Machine-learning estimates, not calculations

Task: estimate the ML-predicted HSE06 result for In on Ga's site next to Mo on Ga's site in β-Ga2O3.
Answer: binding energy for In_Ga(0) + Mo_Ga(0) → In_Ga–Mo_Ga(0) 0 eV

Q: What does ML-predicted r2SCAN give for the +2 state of Se interstitial in InGaZnO4 (ordered crystalline)?
A: The kinetic barrier to long-range diffusion is 1.12 eV.

Q: What does surrogate HSE06 give for Cl on O's site next to a vacancy of O in bixbyite Y2O3 (remark: shallow levels aren't counted)?
A: The thermodynamic charge transition level (-1/-2) from the valence band is 5.61 eV.

Q: What does estimated HSE06 give for the O_i defect directly beside one In atom in place of a host Si atom in 4H-SiC (P63mc)?
A: The complex binding energy, In_Si(0) + O_i(+1) → In_Si–O_i(+1) is 0.91 eV.

Q: What does estimated HSE06 give for the As_Ga-Lu_Ga pair in zinc-blende GaAs?
A: The pair binding energy for a Fermi level at the valence band's top is 0.08 eV.

Task: estimate the estimated HSE06 result for Cd on Al's site next to interstitial Mn in θ-Al2O3 (C2/m) (remark: shallow levels aren't counted).
Answer: transition level above valence band (+1/0) 3.39 eV

Task: estimate the ML-HSE06 result for P on O's site next to interstitial Li in HfO2 (Pca21).
Answer: binding energy (positive if they attract) (Fermi level at mid-gap) 0.46 eV

Task: estimate the ML-estimated HSE06 result for a complex of a single Bi atom replacing Ge and Ni at an interstitial site at nearest-neighbour separation in SiGe, ordered as zinc blende (the real alloy is random).
Answer: binding energy with pair and constituents neutral 0 eV

Q: What does ML-r2SCAN give for Sn_Zn bound to a nearest-neighbour Zn vacancy [0] in ZnS (F-43m) (zinc-blende)?
A: The activation energy for migration is 1.61 eV.

Q: What does surrogate HSE06 give for Si substituting for Hf beside Na on the Hf site in zircon-type HfSiO4 (remark: shallow levels aren't counted)?
A: The CBM-referenced depth of ε(-1/-2) is 5.41 eV.

Task: estimate the ML-estimated r2SCAN result for mobile interstitial Pd [+1] in BN (F-43m) (zinc-blende).
Answer: migration barrier 1.17 eV

Task: estimate the surrogate HSE06 result for an interstitial Co atom in the first coordination shell of the N-on-P substitution in zinc-blende InP (remark: shallow levels aren't counted).
Answer: E(+2/+1) − E_VBM 0.25 eV